Compound  Space group  Functional  Predicted minimum direct energy gap [eV]
Sr2YInSe5  Cmc21  ML-HSE06  2.14
LiTaSe₂  P6₃/mmc  ML-r2SCAN  1.54
Cu₂SnO₃  Cccm  ML-r2SCAN+U  0.45
ScN₂Cl₂  C2/m  ML-HSE06  4.96
Zn₅TeS₄  I4̄m2  ML-HSE06  2.12
MgBe₂SeS₂  Cmc2₁  ML-HSE06  4.55
SrBiO₂F  P2₁/m  ML-HSE06  4.18
Ca₃VO₃  Cmcm  ML-r2SCANh  1.44
Sr₂P₂O₇  C2/m  ML-r2SCAN  5.58
Ra₂SrSc₆Cu₃O₁₅  Pc  ML-r2SCAN+U  2.05
ZrTaVO₆  P4₂/mmc  ML-r2SCAN+U  1.37
Ba₃FeHfTiO₈F  P4mm  ML-HSE06  3.58